Within ML-HSE, fluorine replacing sulfur (FS) in WSeS (space group P6̄m2) (remark: further charges may be stable) is found to have a (+/0) donor level above the valence band of 0.55 eV.
Within ML-HSE, Ca₂P₃Br (space group C2/c) is found to have an electronic contribution to the dielectric constant of 6.36.